ML estimates for materials that may not exist:

- Nb8PbO21 [P2/c]: ML-r2SCAN static dielectric constant 52.1
- Ga2SrGe2O8 [P21/c], Ga vacancy (V(Ga)): ML-r2SCAN with HSE06 band edges (remark: further charges may be stable) transition level above valence band (+1/0) 1.97 eV
- 2L-CrPSe4: ML-r2SCAN+rVV10 (remark: this method failed a lab check) work of separation 0.266 J/m²
- amorphous Si68Zr21Al11 oxynitride with 51% N: ML-r2SCAN+rVV10 (remark: a learned potential made the glass) density 3.47 g/cm³
- In3Al3La7Ca7S4 (10-17) surface [R-3m]: ML-RPBE adsorption energy of H by RPBE -0.76 eV
- Ag3Ni4NbMn4Zr2 [Fmmm]: ML-r2SCAN estimated band gap 0.00 eV
- Ti15KC12O6 [P63/mcm]: ML-r2SCAN shear modulus 65 GPa
- amorphous Ta42Si33Ca25 oxynitride with 16% N: an ML model of a learned potential density 5.23 g/cm³
- amorphous In55Zr19Si16Zn10 oxide: ML-r2SCAN with HSE06's shift (remark: a learned potential made the glass; this method failed a lab check) estimated Tauc gap 3.26 eV
- V16OSe15 [Fmm2], absolute temperature 300 K: ML-r2SCAN isotopically pure lattice thermal conductivity 6.7 W/(m K)
- FeCo2N3 [Imm2]: ML-r2SCAN estimated band gap 0.00 eV
- Hf [P63/mmc], dilute Sc solute: ML-r2SCAN heat of solution from its element 0.02 eV
- Pd2IrGaAl5Nb4 [Cm]: ML-r2SCAN shear modulus 92 GPa
- triclinic Cr2K2O7, absolute temperature 300 K: ML-r2SCAN isotopically pure lattice thermal conductivity 0.71 W/(m K)
- Pt7Te [Fm-3m]: ML-HSE06 estimated band gap 0.00 eV
- Sr3K2SiP4 (010) surface [C222]: ML-r2SCAN ionization energy 2.16 eV
- single-layer HfS2 supported on TiSe2: ML-r2SCAN+rVV10 with HSE06 band edges (remark: this method failed a lab check) electron barrier 0.58 eV
- amorphous Y0.9Ta0.1Ox: ML-r2SCAN+rVV10 (remark: a learned potential made the glass) density 5.54 g/cm³
- amorphous Si0.41Ba0.35Ti0.24O1.65: ML-r2SCAN (remark: a learned potential made the glass) static dielectric constant 11.4
- single-layer PdSe2 supported on Zn (0001): ML-r2SCAN+rVV10 unrelaxed work of separation 0.54 J/m²
- W5V6Ti [Immm]: ML-r2SCAN formation energy -0.03 eV/atom
- amorphous Se0.74Ge0.23La0.03: ML-r2SCAN with HSE06's shift (remark: a learned potential made the glass; this method failed a lab check) estimated Tauc gap 1.75 eV
- amorphous Sb45As27Te28: ML-r2SCAN with HSE06's shift (remark: a learned potential made the glass; this method failed a lab check) estimated Tauc gap 0.37 eV
- Al2Te2S [R-3m]: ML-r2SCAN and r2SCAN+rVV10 electronic permittivity 7.79